According to ML-HSE06, KC<sub>3</sub>ON<sub>4</sub>H (Cc, monoclinic) has an electronic permittivity of 2.7.

According to ML-r2SCAN, a (001)-oriented surface of TiSi<sub>2</sub>N<sub>4</sub> (Pnma, orthorhombic) has an ionization energy of 6.2 eV.